crystal & space group & system & functional & remark & result \\
\hline
Ag$_3$InTe$_3$ (silver indium telluride) & P2$_1$/c, #14 & (001) surface plane & ML-r²SCAN+rVV10 & - & ionization potential (IP) 5.29 eV \\
amorphous S59Mg32Ti9 oxynitride with 27% N & - & - & ML-r2SCAN & a learned potential made the glass & estimated E$_g$ (with band tails) 2.11 eV \\
bilayer of VAgAs$_2$S$_6$ & - & - & ML-r²SCAN+rVV10 & this method failed a lab check & reversible work of separation per unit interface area 0.288 J/m² \\
CaBiO2Cl & I4mm & - & ML-r2SCAN & - & hole effective mass 1.60 m0 \\
glassy 57HfO$_2$-29ZrO$_2$-14TiO$_2$ (mol%) & - & - & ML-r²SCAN+rVV10 & a learned potential made the glass & density 7.62 g/cc \\
Pd(001) deposited on TaN(11$\bar{2}$0) (ε-TaN structure) & - & - & ML-r²SCAN+rVV10 & this method failed a lab check & interfacial cleavage energy 2.69 J/m² \\
stack with a mixed oxide of lead (75%) and lanthanum (25%) between amorphous SiO$_2$ and amorphous HfO$_2$ & - & - & ML-r2SCAN & a learned potential made the glass; this method failed a lab check; the HfO2 is largely crystalline & threshold voltage shift -0.849 V \\
In$_{15}$CrSi$_8$S$_8$ & C2, #5 & - & ML-HSE06 & - & estimated E$_{gap}$ 0.41 eV \\
intermetallic Sr$_{10}$Ca$_4$ZrNb$_8$(110) slab & Imm2, #44 & - & ML-PBEsol & - & E$_{vac}$ − E$_F$ 2.66 eV \\
SrSI & Immm, #71 & - & ML-r²SCAN+U & - & incompressibility 18.3 GPa \\
MnSr$_4$At$_{10}$ & I4/m, #87 & - & ML-r²SCAN+U and HSE06 & - & high-frequency dielectric constant ε$_∞$ 4.33 \\
intermetallic Ca$_3$Gd$_2$NbZn$_{12}$ & R3m, #160 & - & ML-r2SCAN & - & shear modulus 38.9 GPa \\